Neural-network predictions for real and hypothetical materials:

1. Ga$_4$RhS$_3$ [Cmmm, #65]: ML-r²SCAN+rVV10 highest plasma frequency 4.28 eV
2. C$_{14}$H$_{14}$F$_2$O$_2$S [P-1, #2]: ML-r²SCAN+rVV10 distance to the next valence band 0.060 eV